# Neural-network predictions for known or invented materials (not calculations)

BiAs4Se4 in P-3m1 was studied in ML-r²SCAN+D4, where its shear modulus equals 14 GPa.